Task: estimate the ML-r2SCAN+rVV10 result for RbK2Sc9Te12 (space group C2/m).
Answer: ρλ product along the least favorable axis 170 ×10⁻¹⁶ Ω m²

Q: What does ML-DFT-r2SCAN give for tetragonal Ta-Ti-Sn compound TaTi2Sn (space group P4/mmm, No. 123)?
A: The ρλ product along the least favorable axis is 18.9 ×10⁻¹⁶ Ω m².

Q: What does ML-DFT-r2SCAN give for orthorhombic magnesium cobalt gold oxide Mg5CoAu2O (space group Cmc21, No. 36)?
A: The ρλ product along the least favorable axis is 55 ×10⁻¹⁶ Ω m².

Task: estimate the ML-r2SCAN+rVV10 result for monoclinic palladium tin selenide PdSn4Se3 (space group Pm, No. 6).
Answer: ρλ product along the least favorable axis 135 ×10⁻¹⁶ Ω m²

Q: What does ML-DFT-r2SCAN give for orthorhombic La6Mg2FeAs3Pd6 (space group Ima2, No. 46)?
A: The ρλ product along the least favorable axis is 84 ×10⁻¹⁶ Ω m².

Q: What does ML-DFT-r2SCAN give for orthorhombic Ho-Cu-Al compound Ho3Cu4Al4 (space group Immm, No. 71)?
A: The ρλ product along the least favorable axis is 21.2 ×10⁻¹⁶ Ω m².

Task: estimate the ML-DFT-r2SCAN result for trigonal La-Rh-Ni compound La2Rh3Ni (space group P-3m1, No. 164).
Answer: ρλ product along the least favorable axis 27.3 ×10⁻¹⁶ Ω m²

Task: estimate the ML-r2SCAN+rVV10 result for trigonal Tl-Sn-Bi compound Tl3Sn2Bi5 (space group P-3m1, No. 164).
Answer: ρλ product along the least favorable axis 23.6 ×10⁻¹⁶ Ω m²

Q: What does ML-DFT-r2SCAN give for orthorhombic Ca-In-Ga compound Ca6InGa2 (space group Immm, No. 71)?
A: The ρλ product along the least favorable axis is 56 ×10⁻¹⁶ Ω m².

Q: What does ML-DFT-r2SCAN give for monoclinic Y4GaTeSe2 (space group P2/m, No. 10)?
A: The ρλ product along the least favorable axis is 29.3 ×10⁻¹⁶ Ω m².

Q: What does ML-DFT-r2SCAN give for Th2Mg16Sn (space group R3m)?
A: The ρλ product along the least favorable axis is 35.0 ×10⁻¹⁶ Ω m².

Q: What does ML-DFT-r2SCAN give for Nb5Si3V (space group P63/mcm)?
A: The ρλ product along the least favorable axis is 24.0 ×10⁻¹⁶ Ω m².

Q: What does ML-r2SCAN+U give for monoclinic strontium zinc ruthenium oxide Sr2ZnRuO6 (space group C2/m, No. 12)?
A: The ρλ product along the least favorable axis is 44.3 ×10⁻¹⁶ Ω m².

Task: estimate the ML-DFT-r2SCAN result for hexagonal Y-Mg-Al compound YMg2Al6 (space group P6/mmm, No. 191).
Answer: ρλ product along the least favorable axis 14.5 ×10⁻¹⁶ Ω m²

Q: What does ML-DFT-r2SCAN give for trigonal Sr3MgCu2PdPt2 (space group P3m1, No. 156)?
A: The ρλ product along the least favorable axis is 31.8 ×10⁻¹⁶ Ω m².

Task: estimate the ML-DFT-r2SCAN result for monoclinic Ca3Be6Zn6Fe2Ir3 (space group C2, No. 5).
Answer: ρλ product along the least favorable axis 54 ×10⁻¹⁶ Ω m²

Q: What does ML-DFT-r2SCAN give for monoclinic Sc-Zn-Al compound Sc2Zn2Al (space group C2/m, No. 12)?
A: The ρλ product along the least favorable axis is 23.7 ×10⁻¹⁶ Ω m².

Q: What does ML-DFT-r2SCAN give for Hf3ZrTi8C12 (space group P21/m)?
A: The ρλ product along the least favorable axis is 30.3 ×10⁻¹⁶ Ω m².

Q: What does ML-DFT-r2SCAN give for monoclinic Sr-Al-Zn-Ag compound Sr2AlZnAg (space group C2/m, No. 12)?
A: The ρλ product along the least favorable axis is 46.2 ×10⁻¹⁶ Ω m².

Q: What does ML-DFT-r2SCAN give for rhombohedral Y-Pb-Ag-Zn compound Y4PbAgZn2 (space group R-3m, No. 166)?
A: The ρλ product along the least favorable axis is 21.7 ×10⁻¹⁶ Ω m².

Q: What does ML-r2SCAN+rVV10 give for tetragonal Ba7Sb3N2 (space group I4/mmm, No. 139)?
A: The ρλ product along the least favorable axis is 180 ×10⁻¹⁶ Ω m².

Q: What does ML-DFT-r2SCAN give for orthorhombic Sr3Mg3Co20Cu3Ge18 (space group Cmcm, No. 63)?
A: The ρλ product along the least favorable axis is 74 ×10⁻¹⁶ Ω m².

Q: What does ML-DFT-r2SCAN give for Ge4Sb (space group I41/a)?
A: The ρλ product along the least favorable axis is 42.2 ×10⁻¹⁶ Ω m².

Task: estimate the ML-DFT-r2SCAN result for monoclinic Mn-Co-Ni compound MnCo5Ni6 (space group P2/m, No. 10).
Answer: ρλ product along the least favorable axis 9.6 ×10⁻¹⁶ Ω m²